# A fitted model's guesses for known or invented materials

Ca3Pd3CBrF21 (space group Cmc2_1, #36) was studied in ML-DD-r2SCANH with spin-orbit coupling, where its predicted band-gap energy equals 5.37 eV.
Sr2InRhO6 (space group C2/c, #15) was studied in ML-HSE06 hybrid DFT, where its predicted band-gap energy equals 1.33 eV.
Within ML-HSE06 hybrid DFT, Hf9Zr5Si2O32 (space group P1, #1) is found to have a predicted band-gap energy of 5.80 eV.
AlScTe3 (space group R-3m) was studied in ML-HSE06 hybrid DFT, where its predicted band-gap energy equals 1.17 eV.
Within ML-HSE06 hybrid DFT, Sr3CaAg4Se4I4 (space group P-1, #2) is found to have a predicted band-gap energy of 2.63 eV.
Within ML-HSE06 hybrid DFT, CoF3 (space group P6/mmm, #191) is found to have a predicted band-gap energy of 3.96 eV.
CoHf3Se6 (space group P6_3/mcm, #193) was studied in ML-HSE06 hybrid DFT, where its predicted band-gap energy equals 0.00 eV.
Co3Ga2Ge2 (space group Immm, #71) was studied in ML-HSE06 hybrid DFT, where its predicted band-gap energy equals 0.00 eV.
Within ML-HSE06 hybrid DFT, K5SiO4(OH) (space group C2/m, #12) is found to have a predicted band-gap energy of 4.69 eV.
TlHF2 (space group Pa-3, #205) was studied in ML-HSE06 hybrid DFT, where its predicted band-gap energy equals 4.90 eV.
Within ML-HSE06 hybrid DFT, Cs8Zr4Ti12O35Te (space group P1) is found to have a predicted band-gap energy of 3.20 eV.
Within ML-HSE06 hybrid DFT, RbSc3Hf2N6 (space group P-3m1, #164) is found to have a predicted band-gap energy of 1.69 eV.
Sc3Cl7F (space group P3m1, #156) was studied in ML-HSE06 hybrid DFT, where its predicted band-gap energy equals 0.45 eV.
Within ML-HSE06 hybrid DFT, Zn9Se8Cl2 (space group P-4m2, #115) is found to have a predicted band-gap energy of 2.53 eV.
Cs2NaAcH6 (space group Fm-3m) was studied in ML-HSE06 hybrid DFT, where its predicted band-gap energy equals 3.43 eV.
Fr3Y(LaO3)2 (space group Pnnm, #58) was studied in ML-HSE06 hybrid DFT, where its predicted band-gap energy equals 3.72 eV.